Surrogate-model predictions

Crystal	Functional	Remark	Interfacial work of separation [J m-2]
fcc Co (111)/HfB₁₂ (100) interface	ML-predicted r2SCAN+rVV10	-	4.63
AuSn (0001)/Bi₂O₃ (010) interface	ML-predicted r2SCAN+rVV10	this method failed a lab check: work of separation	0.56
Ga₇Te₁₀ (011̄2)/ZnGa₂O₄ (110) interface	ML-predicted r2SCAN+rVV10	-	0.8
Mo₂N (001)/Cu₂CdSiTe₄ (001) interface	ML-predicted r2SCAN+rVV10	this method failed a lab check: work of separation	1.75
ZrAl₃ (001)/KMgF₃ (100) interface	ML-predicted r2SCAN+rVV10	this method failed a lab check: work of separation	0.67
Ga₃PO₇ (112̄0)/BeTe (110) interface	ML-predicted r2SCAN+rVV10	-	1.28
CaBr₂ (110)/Cu₂HgGeS₄ (110) interface	ML-predicted r2SCAN+rVV10	-	0.36
Ta₂C (011̄1)/Cu₂CdSiTe₄ (110) interface	ML-predicted r2SCAN+rVV10	this method failed a lab check: work of separation	1.8
MoSi₂ (110)/HfMo₂ (100) interface	ML-predicted r2SCAN+rVV10	-	4.28
P63/mmc Sr(10-10) on P4/mmm NbIr(100)	ML-predicted r2SCAN+rVV10	-	2.92
Cu (110)/ScRh₃ (100) interface	ML-predicted r2SCAN+rVV10	-	3.66
HfSe₃ (101̄)/Ta₃N₅ (001) interface	ML-predicted r2SCAN+rVV10	-	1.07